Machine-learning estimates, not calculations

ML-predicted r2SCAN+rVV10 gives Pnma IrSi(010) on P-3m1 PtSe2(0001) a work of separation (WoS) of 1.35 J/m^2.
ML-predicted r2SCAN+rVV10 predicts that a cubic LaMg(100)/fluorite-type NiSi₂(111) stack has a work of separation (WoS) of 2.86 J/m^2.
ML-predicted r2SCAN+rVV10 predicts that a hexagonal Nb₅N₆(0001)/orthorhombic TiGe₂(010) stack has a work of separation (WoS) of 2.38 J/m^2.
ML-predicted r2SCAN+rVV10 gives a hexagonal HfB₂(0001)/rhombohedral RbErO₂(101̄4) stack (remark: this method failed a lab check: work of separation) a work of separation (WoS) of 1.55 J/m^2.
ML-predicted r2SCAN+rVV10 gives Y(0001) deposited on Li₂O(111) (remark: this method failed a lab check: a work of adhesion's change between two substrates) an interfacial cleavage energy of 0.58 J/m^2.
ML-predicted r2SCAN+rVV10 gives P6/mmm NbB2(10-11) on P6/mmm TaB2(0001) a work of separation (WoS) of 4.61 J/m^2.
ML-predicted r2SCAN+rVV10 gives a tetragonal TaO₂(100)/zinc-blende AlSb(111)B stack (remark: this method failed a lab check: work of separation) a work of separation (WoS) of 0.73 J/m^2.
ML-predicted r2SCAN+rVV10 gives Pm-3m TbMg(110) on P21/c MoO2(100) a work of separation (WoS) of 3.38 J/m^2.
ML-predicted r2SCAN+rVV10 gives a bcc Ta(110)/scheelite-type SrZnF₄(101) stack (remark: this method failed a lab check: work of separation) a work of separation (WoS) of 1.83 J/m^2.
ML-predicted r2SCAN+rVV10 gives a tetragonal Ba₂Nb₅O₉(001)/L21 Co₂FeAl(110) stack a work of separation (WoS) of 1.8 J/m^2.
ML-predicted r2SCAN+rVV10 predicts that a tetragonal CuInSe₂(110)/cubic ZrOS(110) stack has a work of separation (WoS) of 1.1 J/m^2.
ML-predicted r2SCAN+rVV10 gives a hexagonal Hf(0001)/orthorhombic CaAg(010) stack a work of separation (WoS) of 1.95 J/m^2.
ML-predicted r2SCAN+rVV10 predicts that I4/mcm CuAl2(110) on P-3m1 CaMg2Bi2(0001) (remark: this method failed a lab check: work of separation) has a work of separation (WoS) of 1.54 J/m^2.
ML-predicted r2SCAN+rVV10 predicts that a trigonal Co₂AlSi₂(0001)/bcc W(111) stack has a work of separation (WoS) of 4.43 J/m^2.
ML-predicted r2SCAN+rVV10 predicts that a cubic LaMg(110)/orthorhombic KO(110) stack (remark: this method failed a lab check: work of separation) has a work of separation (WoS) of 0.84 J/m^2.
ML-predicted r2SCAN+rVV10 gives a cubic LaTe(100)/trigonal HfSe₂(0001) stack (remark: this method failed a lab check: work of separation) a work of separation (WoS) of 1.01 J/m^2.